Properties predicted by machine learning for real and hypothetical materials:

compound; symmetry; method; result
La₂CuRuO₆; P1̄, No. 2; ML-HSE06; clamped-ion dielectric permittivity ε(∞) 5.60
Gd3Co2RuGa3; P-62m; ML-r2SCAN; shear modulus of elasticity 37.1 GPa
ScRu₁₀RhO₂; C2, No. 5; ML-r2SCAN; bulk modulus B 281 GPa
K₃GaCl₂O₈; P1, No. 1; ML-r2SCAN; electron effective mass m* 1.46 m_e